- Hg0.375Zn0.5Cd0.125Te–Hg0.375Cd0.625S0.25Te0.75 heterointerface on CdTe(001): ML-HSE06+SOC (remark: this method failed a lab check) conduction band offset Ec(Hg0.375Cd0.625S0.25Te0.75) − Ec(Hg0.375Zn0.5Cd0.125Te) -0.35 eV
- hexagonal LaHgCu (space group P6_3mc): ML-DFT-r2SCAN estimated E_gap 0.00 eV
- tetragonal TiPdPb (space group P-4): ML-DFT-r2SCAN estimated E_gap 0.34 eV
- rhombohedral MgNiO3(10-11) surface (space group R-3), from the bulk band edges: ML-r²SCAN+U ionisation energy 7.71 eV
- InP/Hg0.5Zn0.5Se0.6875Te0.3125 on InP(001): ML-HSE06+SOC (remark: this method failed a lab check) conduction band offset Ec(Hg0.5Zn0.5Se0.6875Te0.3125) − Ec(InP) -0.45 eV
- monoclinic GeB4O7 (space group P2/c): ML-PBE0 optical dielectric constant 3.14
- rhombohedral NaRb2LaCl6 (space group R3): ML-r²SCAN+rVV10 effective mass of a hole (m*h) 12.6 m_e
- Ca2NiZn (space group P21/m), (20-1) surface: ML-DFT-r2SCAN vacuum work function 2.71 eV
- orthorhombic Cs2MnIn2O6Br2 (space group Cmm2): ML-r²SCAN+U electron effective mass m* 10.9 m_e
- monoclinic TlScW2O8 (space group P2/c): ML-DFT-r2SCAN estimated E_gap 3.19 eV
- bilayer ZrFe2Te2: ML-r²SCAN+rVV10 (remark: this method failed a lab check) separation energy per unit area 0.365 J m⁻²
- hexagonal LaNi3Ge2(0001) surface (space group P6_3/mmc): ML-BEEF-vdW, on RPBE's structures adsorption energy ΔE_H calculated with the BEEF-vdW functional -0.68 eV
- monoclinic Cs2BaCdI6(010) surface (space group P2_1/c): ML-r²SCAN+rVV10 specific surface energy 0.23 J m⁻²
- PbZr0.75Hf0.25O3–LaScO3 heterointerface on Ba0.5Pb0.5SnO3(001): an ML model of a dielectric-dependent hybrid+SOC (remark: this method failed a lab check) conduction band offset Ec(LaScO3) − Ec(PbZr0.75Hf0.25O3) 1.92 eV
- SrSnO3–LaScO3 heterointerface on BaZr0.75Ti0.25O3(001): an ML model of a dielectric-dependent hybrid+SOC (remark: this method failed a lab check) conduction band offset Ec(LaScO3) − Ec(SrSnO3) 2.66 eV
- ZnS(001)/NbIr3 interface: ML-r²SCAN with HSE06 band edges (remark: this method failed a lab check) electron barrier height 1.18 eV
- tetragonal Zr2S(001) surface (space group P4/nmm): ML-DFT-PBEsol specific surface energy 0.50 J m⁻²
- NiAs2 on 6H-SiC(0001): ML-DFT-r2SCAN energy per unit interface area 1.67 J m⁻²
- Ba0.5Ca0.5HfO3–Ba0.5Sr0.5Sn0.5Ti0.5O3 heterointerface on PrScO3(001): an ML model of a dielectric-dependent hybrid+SOC (remark: this method failed a lab check) valence band offset Ev(Ba0.5Ca0.5HfO3) − Ev(Ba0.5Sr0.5Sn0.5Ti0.5O3) -0.21 eV
- Y4CrSO12 (space group Cm), at 300 K: ML-DFT-r2SCAN phonon thermal conductivity of the isotopically pure crystal 2.36 W/m-K
- InAs–In0.0625Ga0.9375As0.3125Sb0.6875 heterointerface on GaSb(001): ML-HSE06+SOC (remark: this method failed a lab check) valence band offset Ev(InAs) − Ev(In0.0625Ga0.9375As0.3125Sb0.6875) -0.50 eV
- monoclinic MgFe2O3 (space group C2/c): ML-r²SCAN+U effective mass of a hole (m*h) 9.6 m_e
- trigonal NaNb6Se8 (space group P-3): ML-DFT-r2SCAN resistivity ρ at 300 K 272 micro-ohm cm
- tetragonal Fe2Ho2SnSiO (space group I4/mmm): ML-DFT-r2SCAN shear modulus μ 56 GPa